Read every value below as a machine-learned estimate of what the stated method would give, not as a calculation or measurement. Some random noise has been added.

For a single Sb atom replacing Si in the interfacial region of TiPt8/SiGe(110) (remark: an idealized interface), the best-site segregation energy expected from ML-r2SCAN is about -0.8 eV.
Next is the Nb_i defect at the junction of NiSi2 and Ge(110) (remark: an idealized interface), where ML-r2SCAN puts the interface segregation energy at -4.26 eV.
Note on Be on Si(110) with the Se-on-Si substitution at the interface (remark: an idealized interface): segregation energy (best interface site versus semiconductor bulk, negative values favour pile-up) with ML-r2SCAN is -2.4 eV.
Our ML-r2SCAN estimate of the bulk-to-interface segregation energy for the F_i defect at the interface between Pt5Ga3 and SiGe(110) (remark: an idealized interface) is -0.6 eV.
Within the ML-r2SCAN approximation, the bulk-to-interface transfer energy (dopant energy at the best interface site minus that in the semiconductor) for the Co interstitial at an interface site in the RhSi (FeSi type)/SiGe(001) stack (remark: an idealized interface) takes the value about -1.78 eV.
According to ML-r2SCAN, the solute segregation energy (energy with the dopant at its preferred interface site less that with it in the semiconductor) for a single Zr interstitial placed at the ScNiGa2-on-Si(001) interface (remark: an idealized interface) equals about -2.34 eV.
The ML-r2SCAN segregation energy for one Cr atom in an interstitial position at the interface between K (bcc) and Si(001) (remark: an idealized interface) is about -0.7 eV.
Result for a single F interstitial at the SiGe(110) face beneath a layer of Gd (hcp) (remark: an idealized interface), ML-r2SCAN level, interface segregation energy (lowest-energy interface site minus semiconductor bulk site): -5.7 eV.
The short answer is that the ML-r2SCAN dopant segregation energy (best interface site relative to the semiconductor interior, negative if the interface is preferred) for an interstitial Ni atom at the junction of Hf5Ge3 (Mn5Si3 type) and Si(111) (remark: an idealized interface) is about -1.5 eV.
For reference, the ML-r2SCAN interface segregation energy (referenced to the dopant inside the semiconductor, negative if the best interface site attracts it) for ScB2 on Si(001) with an interstitial Zn atom at the interface (remark: an idealized interface) is about -1.8 eV.
Our ML-r2SCAN estimate of the solute segregation energy (energy with the dopant at its preferred interface site less that with it in the semiconductor) for Hf at an interstitial site at the interface that Si(001) forms with ScCu (relaxed from COD 1523972) (remark: an idealized interface) is -2.56 eV.
Based on ML-r2SCAN, the dopant segregation energy (positive if the dopant prefers the semiconductor interior to every interface site) for Se at a site normally held by Si at an interface site in the YSi/SiGe(001) stack (remark: an idealized interface) is estimated at -3.8 eV.
